Properties predicted by machine learning (not simulated directly):

## AgNbO3/LaSc0.25Y0.75O3 heterostructure, (001) orientation, at the in-plane lattice constant of KTaO3
an ML model of a dielectric-dependent hybrid + spin-orbit coupling results
remark: this method failed a lab check
electron barrier from the first layer into the second: 3.70 eV

## β-Al0.75Ga1.25O3/β-Al1.25In0.5Ga0.25O3 on β-Al0.75In0.5Ga0.75O3(010)
an ML model of a dielectric-dependent hybrid + spin-orbit coupling results
remark: this method failed a lab check
electron barrier from the first layer into the second: -0.27 eV

## KTaO3/BaHf0.75Sn0.25O3 heterostructure, (001) orientation, at the in-plane lattice constant of PbHf0.75Ti0.25O3
an ML model of a dielectric-dependent hybrid + spin-orbit coupling results
remark: this method failed a lab check
electron barrier from the first layer into the second: 2.32 eV

## SrZr0.75Sn0.25O3/Ba0.5Ca0.5SnO3 heterostructure, (001) orientation, at the in-plane lattice constant of Ca0.5Pb0.5HfO3
an ML model of a dielectric-dependent hybrid + spin-orbit coupling results
remark: this method failed a lab check
electron barrier from the first layer into the second: -2.52 eV

## PbZr0.75Ti0.25O3/Sr0.5Pb0.5Hf0.75Ti0.25O3 on BaSn0.5Ge0.5O3(001)
an ML model of a dielectric-dependent hybrid + spin-orbit coupling results
remark: this method failed a lab check
electron barrier from the first layer into the second: 0.32 eV

## β-Al0.5In0.5GaO3/β-In0.25Ga1.75O3 heterostructure, (010) orientation, at the in-plane lattice constant of β-Al0.5Ga1.5O3
an ML model of a dielectric-dependent hybrid + spin-orbit coupling results
remark: this method failed a lab check
electron barrier from the first layer into the second: -0.10 eV

## β-AlIn0.25Ga0.75O3/β-Ga2O3 heterostructure, (010) orientation, at the in-plane lattice constant of β-Al0.5In0.25Ga1.25O3
an ML model of a dielectric-dependent hybrid + spin-orbit coupling results
remark: this method failed a lab check
electron barrier from the first layer into the second: -0.62 eV

## Sr0.5Pb0.5Sn0.75Ti0.25O3/LaScO3 heterostructure, (001) orientation, at the in-plane lattice constant of BaHf0.75Ge0.25O3
an ML model of a dielectric-dependent hybrid + spin-orbit coupling results
remark: this method failed a lab check
electron barrier from the first layer into the second: 1.66 eV

## β-Al1.5In0.5O3/β-Al1.25In0.25Ga0.5O3 heterostructure, (−201) orientation, at the in-plane lattice constant of β-Al0.5Ga1.5O3
an ML model of a dielectric-dependent hybrid + spin-orbit coupling results
remark: this method failed a lab check
electron barrier from the first layer into the second: -0.20 eV

## β-Al1.5In0.5O3/β-Al0.5In0.25Ga1.25O3 heterostructure, (−201) orientation, at the in-plane lattice constant of β-Ga2O3
an ML model of a dielectric-dependent hybrid + spin-orbit coupling results
remark: this method failed a lab check
electron barrier from the first layer into the second: -0.73 eV

## La0.5Y0.5LuO3/LaGa0.25Sc0.75O3 heterostructure, (001) orientation, at the in-plane lattice constant of SrHf0.25Sn0.75O3
an ML model of a dielectric-dependent hybrid + spin-orbit coupling results
remark: this method failed a lab check
electron barrier from the first layer into the second: -0.60 eV

## Ba0.5Pb0.5TiO3/KNbO3 heterostructure, (001) orientation, at the in-plane lattice constant of LaScO3
an ML model of a dielectric-dependent hybrid + spin-orbit coupling results
remark: this method failed a lab check
electron barrier from the first layer into the second: -0.33 eV

## KTaO3/LaScO3 heterostructure, (001) orientation, at the in-plane lattice constant of NaNbO3
an ML model of a dielectric-dependent hybrid + spin-orbit coupling results
remark: this method failed a lab check
electron barrier from the first layer into the second: 2.70 eV

## PbTiO3/SrZr0.75Hf0.25O3 heterostructure, (001) orientation, at the in-plane lattice constant of BaSn0.5Ge0.5O3
an ML model of a dielectric-dependent hybrid + spin-orbit coupling results
remark: this method failed a lab check
electron barrier from the first layer into the second: 2.08 eV

## BaSnO3/Ca0.5Pb0.5Sn0.5Ti0.5O3 heterostructure, (001) orientation, at the in-plane lattice constant of KTa0.75Sb0.25O3
an ML model of a dielectric-dependent hybrid + spin-orbit coupling results
remark: this method failed a lab check
electron barrier from the first layer into the second: 1.53 eV

## PbZr0.75Ti0.25O3/KTa0.25Sb0.75O3 heterostructure, (001) orientation, at the in-plane lattice constant of PbSnO3
an ML model of a dielectric-dependent hybrid + spin-orbit coupling results
remark: this method failed a lab check
electron barrier from the first layer into the second: -1.95 eV

## Sr0.5Pb0.5HfO3/LaScO3 heterostructure, (001) orientation, at the in-plane lattice constant of LaAl0.25Sc0.75O3
an ML model of a dielectric-dependent hybrid + spin-orbit coupling results
remark: this method failed a lab check
electron barrier from the first layer into the second: 1.43 eV

## β-Ga2O3/β-Al1.5Ga0.5O3 heterostructure, (001) orientation, at the in-plane lattice constant of β-Ga2O3
an ML model of a dielectric-dependent hybrid + spin-orbit coupling results
remark: this method failed a lab check
electron barrier from the first layer into the second: 1.26 eV

## BiScO3/CaZr0.75Ti0.25O3 heterostructure, (001) orientation, at the in-plane lattice constant of LaAl0.75Sc0.25O3
an ML model of a dielectric-dependent hybrid + spin-orbit coupling results
remark: this method failed a lab check
electron barrier from the first layer into the second: 0.21 eV

## Ba0.5Sr0.5Sn0.5Ti0.5O3/KNbO3 heterostructure, (001) orientation, at the in-plane lattice constant of KSbO3
an ML model of a dielectric-dependent hybrid + spin-orbit coupling results
remark: this method failed a lab check
electron barrier from the first layer into the second: -2.04 eV

## β-Al0.5In0.25Ga1.25O3/β-Al1.5Ga0.5O3 heterostructure, (001) orientation, at the in-plane lattice constant of β-Ga2O3
an ML model of a dielectric-dependent hybrid + spin-orbit coupling results
remark: this method failed a lab check
electron barrier from the first layer into the second: 1.07 eV

## β-Al0.75Ga1.25O3/β-In0.25Ga1.75O3 heterostructure, (001) orientation, at the in-plane lattice constant of β-AlIn0.5Ga0.5O3
an ML model of a dielectric-dependent hybrid + spin-orbit coupling results
remark: this method failed a lab check
electron barrier from the first layer into the second: -0.74 eV

## β-Al1.25Ga0.75O3/β-Al1.25In0.25Ga0.5O3 heterostructure, (001) orientation, at the in-plane lattice constant of β-Ga2O3
an ML model of a dielectric-dependent hybrid + spin-orbit coupling results
remark: this method failed a lab check
electron barrier from the first layer into the second: -0.43 eV

## PbZr0.75Ti0.25O3/La0.5Bi0.5Sc0.5In0.5O3 heterostructure, (001) orientation, at the in-plane lattice constant of BaSnO3
an ML model of a dielectric-dependent hybrid + spin-orbit coupling results
remark: this method failed a lab check
electron barrier from the first layer into the second: 0.64 eV

## BiYO3/Ba0.5Pb0.5TiO3 on Ba0.5Pb0.5SnO3(001)
an ML model of a dielectric-dependent hybrid + spin-orbit coupling results
remark: this method failed a lab check
electron barrier from the first layer into the second: -1.31 eV

## LaAl0.5Lu0.5O3/Sr0.5Pb0.5HfO3 on PbHfO3(001)
an ML model of a dielectric-dependent hybrid + spin-orbit coupling results
remark: this method failed a lab check
electron barrier from the first layer into the second: -1.54 eV

## β-AlLuO3/β-Al1.25Ga0.75O3 heterostructure, (−201) orientation, at the in-plane lattice constant of β-Al0.25In0.25Ga1.5O3
an ML model of a dielectric-dependent hybrid + spin-orbit coupling results
remark: this method failed a lab check
electron barrier from the first layer into the second: -0.95 eV

## PbHfO3/Ba0.5Pb0.5Zr0.75Ge0.25O3 heterostructure, (001) orientation, at the in-plane lattice constant of KTa0.5Sb0.5O3
an ML model of a dielectric-dependent hybrid + spin-orbit coupling results
remark: this method failed a lab check
electron barrier from the first layer into the second: 1.08 eV

## BaZr0.25Ti0.75O3/LaAl0.5Y0.5O3 heterostructure, (001) orientation, at the in-plane lattice constant of LaAl0.25Sc0.75O3
an ML model of a dielectric-dependent hybrid + spin-orbit coupling results
remark: this method failed a lab check
electron barrier from the first layer into the second: 3.23 eV

## La0.5Bi0.5LuO3/KTaO3 heterostructure, (001) orientation, at the in-plane lattice constant of LaScO3
an ML model of a dielectric-dependent hybrid + spin-orbit coupling results
remark: this method failed a lab check
electron barrier from the first layer into the second: -1.24 eV

## CaSn0.75Ge0.25O3/Ba0.5Sr0.5Sn0.75Ge0.25O3 on AgNbO3(001)
an ML model of a dielectric-dependent hybrid + spin-orbit coupling results
remark: this method failed a lab check
electron barrier from the first layer into the second: -1.14 eV

## LaAl0.75Y0.25O3/AgTaO3 heterostructure, (001) orientation, at the in-plane lattice constant of CaZr0.75Ti0.25O3
an ML model of a dielectric-dependent hybrid + spin-orbit coupling results
remark: this method failed a lab check
electron barrier from the first layer into the second: -2.36 eV